formula, space group, theory, result
GaPdHf₂, P4/mmm, ML-r2SCAN, plasma energy ħω_p 4.78 eV
SrNiRh2Ga4, I-4, ML-r2SCAN, plasma energy ħω_p 3.73 eV
Rh₃Mn, P6₃/mmc, ML-r2SCAN, plasma energy ħω_p 3.49 eV
TiCoAl, Imma, "ML-r²SCAN, from the Fermi surface", direction-averaged plasma frequency 3.27 eV
PdIrZn₄, P4/mmm, ML-r2SCAN, plasma energy ħω_p 6.12 eV
PtFe2Pd6, C2/m, ML-r2SCAN, plasma energy ħω_p 4.69 eV
Rh₉Pd₂Cu₃, Immm, ML-r2SCAN, plasma energy ħω_p 4.25 eV
AuRb₄O, Cmcm, ML-r²SCAN+rVV10, plasma energy ħω_p 1.55 eV
Hf₂C, R3̄m, ML-r2SCAN, plasma energy ħω_p 3.88 eV
Ir₃LaGe₂, Imma, ML-r2SCAN, plasma energy ħω_p 3.20 eV
GaAlCoMn, Pmmm, ML-r2SCAN, plasma energy ħω_p 4.26 eV
Nb2CuSi2, P4/mbm, ML-r²SCAN+rVV10, plasma energy ħω_p 3.19 eV
Zr₄AsCo₃, Cmmm, ML-r²SCAN+rVV10, plasma energy ħω_p 2.53 eV
Fe₃RhMg, Pnma, ML-r2SCAN, plasma energy ħω_p 4.05 eV
Zn₁₁Ca, Pbam, ML-r2SCAN, plasma energy ħω_p 4.86 eV
PdNi₆Ca₁₂, Im3̄, ML-r2SCAN, plasma energy ħω_p 2.15 eV
HfCaSe₃, P6₃/mmc, ML-r²SCAN+rVV10, plasma energy ħω_p 0.68 eV
YCu4Au8, P63mc, ML-r2SCAN, plasma energy ħω_p 4.54 eV
Be₁₂Ta, Cm, ML-r2SCAN, plasma energy ħω_p 4.28 eV
AuRuCa₆, P3̄1c, ML-r2SCAN, plasma energy ħω_p 2.14 eV
LaGe₃, P6̄m2, ML-r2SCAN, plasma energy ħω_p 5.62 eV
Sr2Pd4Ga3V, P-4m2, ML-r2SCAN, plasma energy ħω_p 2.68 eV
Co₄SrAs₁₂, Cm, ML-r2SCAN, plasma energy ħω_p 1.74 eV
Co2TiRh, Fm-3m, ML-r2SCAN, plasma energy ħω_p 4.19 eV